Estimates for ideal, clean interfaces

- Fm-3m Co(100) on R-3m RbLuSe2(10-14): ML-predicted r2SCAN+rVV10 (remark: this method failed a lab check: work of separation) separation work 1 J m-2
- Im-3m vanadium(110) deposited on P6/mmm yttrium disilicide (10-11): ML-predicted r2SCAN+rVV10 separation work 3.6 J m-2
- zinc(0001)/Al-terminated 211 MAX-structured Ti2AlN(0001) stack: ML-predicted r2SCAN+rVV10 (remark: this method has passed no lab check, and failed one on pairs that react) ideal work of separation (W_sep) 1.6 J m-2
- P2_12_12 Pd7Se4(010) deposited on R-3m cadmium cyanamide (01-12): ML-predicted r2SCAN+rVV10 (remark: this method failed a lab check: work of separation) separation work 1 J m-2
- C2/c Ta6S(100) on C2/c SrSiO3(11-1): ML-predicted r2SCAN+rVV10 (remark: this method failed a lab check: work of separation) separation work 1 J m-2
- Im-3m sodium(111) deposited on Pnnm ruthenium diphosphide (001): ML-predicted r2SCAN+rVV10 (remark: this method failed a lab check: work of separation) separation work 1.6 J m-2
- Pnma strontium zirconate (010) deposited on I4mm PZT 50/50 (110) [perovskite (100)]: ML-predicted r2SCAN+rVV10 separation work 2.9 J m-2
- Fd-3m ZrW2(111) deposited on R-3m SmSI(0001): ML-predicted r2SCAN+rVV10 (remark: this method failed a lab check: work of separation) separation work 0.9 J m-2
- Fm-3m AcH2(111) on Pm-3m ZrRh3(111): ML-predicted r2SCAN+rVV10 separation work 2.6 J m-2
- Pnnm calcium chloride (100) deposited on Fm-3m sodium hydride (100): ML-predicted r2SCAN+rVV10 separation work 0.2 J m-2
- Pm-3m tetrairon nitride (100) deposited on Fm-3m calcium oxide (100): ML-predicted r2SCAN+rVV10 (remark: this method failed a lab check: work of separation) separation work 1.5 J m-2
- Fm-3m lanthanum bismuthide (100) deposited on Fm-3m potassium fluoride (100): ML-predicted r2SCAN+rVV10 (remark: this method failed a lab check: work of separation) separation work 0.4 J m-2